| crystal | space group | case | functional | remark | result |
|---|---|---|---|---|---|
| calcium ferrite-type SrIn2O4(001) on a hexagonal MoSe2(0001) substrate | - | - | ML-r²SCAN+rVV10 with HSE06 band edges | - | valence-band edge of SrIn2O4 above that of MoSe2 -1.55 eV |
| zircon-type hafnium silicate | - | hafnium-site strontium (SrHf), in the growth limit that most favours this defect | ML-r²SCAN with HSE06 band edges | further charges may be stable | formation energy ΔE_f with the Fermi level at the center of the bandgap 1.01 eV |
| CsCrP2Se6S | C2 | - | ML-HSE06 hybrid DFT | - | predicted E_g 2.50 eV |
| dicalcium silicate | Pnma | silicon-site aluminum (AlSi) | ML-HSE06 hybrid DFT | further charges may be stable | (0/-) thermodynamic transition level above the valence band edge 1.24 eV |